These calculated values have been blurred a little, so none is exact.

Density functional theory with approximate r²SCAN+rVV10 with HSE06 band edges puts the VBM of WSi2N4 relative to MoSSe for MoSSe on WSi2N4 (remark: this method failed a lab check: barrier for holes) at 0.30 eV.
The unrelaxed W_sep that approximate r²SCAN assigns to a crystalline Hf3YC4 electrode on amorphous ZrO2, interfacial oxygen 2 nm⁻² (remark: a learned potential made the glass) is 4.25 J/m2.
The short answer is that the approximate r²SCAN E(solute at interface) − E(solute in bulk Si0.25Ge0.75) for interstitial copper at the interface of germanium grown on (001)-oriented Si0.25Ge0.75 (0.79×10¹⁴ atoms/cm²) (remark: another sort of site lies lower; the alloy is an ordered stand-in) is 0.0 eV.
Question: For Te substituting for Ge or Si at the Si0.75Ge0.25/Si(110) heterointerface (1.19×10¹⁴ atoms/cm²) (remark: the alloy is an ordered stand-in), what is the ΔE (substituting for Si in bulk Si0.75Ge0.25, relative to the main interface site) in approximate r²SCAN? Answer: about 0.1 eV.
System: the Al–vacancy complex (Al(Sc)–V(O)) in cubic Sc2O3 (#206); functional: approximate HSE; binding energy (energy released on pairing) for neutral pair from neutral constituents: -0.5 eV.
Q: What is the approximate r²SCAN with HSE06 band edges Schottky barrier height for holes for RuO2 on top of c-BN(110) (remark: this method failed its lab check)? A: about 1.07 eV.
